{"formula": "MgIn3Au", "sg": "P-1", "xc": "ML-r2SCAN", "bulk modulus [GPa]": 54}
{"formula": "Hg5Au3Te", "sg": "P-4m2", "xc": "ML-r²SCAN+rVV10, quasi-harmonic to first order", "mean linear thermal expansion at 300 K by r2SCAN [10⁻⁶/K]": 17.0}
{"formula": "CaSnSe2O8", "sg": "R-3", "xc": "ML-r²SCAN+U", "mean electron effective mass [m_e]": 0.66}
{"formula": "Rh7Ti(1 1 1) surface", "sg": "Fm-3m", "xc": "ML-PBEsol", "work function [eV]": 5.05}
{"formula": "ScZnSbTe", "sg": "R3m", "xc": "ML-G0W0 with spin-orbit coupling", "predicted band gap [eV]": 0.82}
{"formula": "OsTaTi(1 1 0) surface", "sg": "P4/nmm", "xc": "ML-RPBE", "adsorption energy of O by RPBE [eV]": -2.50}
{"formula": "AuAgO2", "sg": "P2_1/c", "case": "point defect N_O", "xc": "ML-HSE06", "remark": "further charges may be stable", "transition level above valence band (0/-1) [eV]": 1.28}
{"formula": "Al3PdSc4", "sg": "P4/mmm", "xc": "ML-r2SCAN", "plasma frequency [eV]": 3.32}
{"formula": "NiZn3", "sg": "R-3m", "case": "(20-25) surface", "xc": "ML-r2SCAN", "work function [eV]": 4.43}
{"formula": "La3Te4Mg4", "sg": "Immm", "case": "Mg and Te on each other's sites, charge: 0", "xc": "ML-r2SCAN", "energy to exchange two nearby atoms [eV]": 2.07}
{"formula": "Ga5TiHf2", "sg": "I4/mmm", "xc": "ML-r2SCAN", "plasma frequency [eV]": 4.68}
{"formula": "Ag6Ni18Fe2Nb3Ca6(0 0 1) surface", "sg": "Cm", "xc": "ML-BEEF-vdW, on RPBE's structures", "adsorption energy of H by BEEF-vdW [eV]": -0.40}
{"formula": "RbAs4O6I", "sg": "P6/mmm", "case": "neutral point defect V_Rb, Rb-rich limit", "xc": "ML-r2SCAN", "formation energy [eV]": 4.61}
{"formula": "NiSCo", "sg": "Imma", "xc": "ML-r2SCAN", "formation energy [eV/atom]": -0.25}
{"formula": "crystalline TiSi/amorphous HfSiO4 stack, interfacial oxygen 4.5 nm⁻²", "xc": "ML-r2SCAN", "remark": "a learned potential made the glass; this method failed a lab check", "effective work function [eV]": 4.27}
{"formula": "amorphous Y52Sr28Si20 oxide", "xc": "ML-r2SCAN", "remark": "a learned potential made the glass", "formation energy [eV/atom]": -3.45}